compound	space group	theory	static dielectric constant ε0
rhombohedral Ba3ErRhO6	R-3c	ML-DFT-r2SCAN	14.6
Mg2ZnS3	Fdd2	ML-r²SCAN+rVV10	7.0
monoclinic CsNa2Br3·2H2O	C2/c	ML-DFT-r2SCAN	6.6
tetragonal C10H6GeN4NiS4	P4_2/mmc	ML-r²SCAN+U+rVV10 and HSE06	4.25
monoclinic Mn(IO3)(OH)	Cc	ML-r²SCAN and r²SCAN+rVV10	9.6
CdGaPS	R3m	ML-r²SCAN+rVV10	10.4
orthorhombic AlIn4Ga3Sb8	Pna2_1	ML-r²SCAN+rVV10	15.7
orthorhombic BaMgSe2	Pnma	ML-r²SCAN and r²SCAN+rVV10	13.7
monoclinic NiGeO3	C2/c	ML-DFT-r2SCAN	8.6
NaMn2AsO6	R3	ML-r²SCAN+U, with HSE06's ε∞	13.2
trigonal MnTa2O6 (manganese tantalate)	P-31m	ML-r²SCANh	23.1
Ca2Hg2TeS3	C2	ML-HSEsol	10.5